Estimates from a network trained on simulations for known or invented materials (not first-principles results).

[ML-r2SCAN+rVV10 with HSE06 band edges] Fm-3m Co2MnSi(110) on Pnnm InS(100) (remark: this method failed a lab check): electron barrier = 0.05 eV
[ML-r2SCAN+rVV10 with HSE06 band edges] Cu (110) (Fm-3m) deposited on KF (100) (Fm-3m) (remark: this method failed a lab check): electron barrier = 2.78 eV
[ML-r2SCAN+rVV10 with HSE06 band edges] Ni2Si (001) (Pnma) deposited on SrMg2As2 (10-11) (P-3m1) (remark: this method failed a lab check): electron barrier = 0.82 eV
[ML-r2SCAN+rVV10 with HSE06 band edges] ZrRu (110) (Pm-3m) deposited on BaAgP (10-12) (P63/mmc) (remark: this method failed a lab check): electron barrier = 0.30 eV
[ML-r2SCAN+rVV10 with HSE06 band edges] Ti3Al (0001) (P63/mmc) deposited on InSe (0001) (P-6m2) (remark: this method failed a lab check): electron barrier = 0.67 eV
[ML-r2SCAN+rVV10 with HSE06 band edges] Fm-3m Co2MnSi(110) on R-3m Ba2NF(10-14) (remark: this method failed a lab check): electron barrier = 0.72 eV
[ML-r2SCAN+rVV10 with HSE06 band edges] Pm-3m FeNi3(111) on P4/nmm SrTiN2(001) (remark: this method failed a lab check): electron barrier = 0.47 eV
[ML-r2SCAN+rVV10 with HSE06 band edges] Ru4Si3 (001) (Pnma) deposited on Lu2Sn2O7 (110) (Fd-3m) (remark: this method failed a lab check): electron barrier = 1.09 eV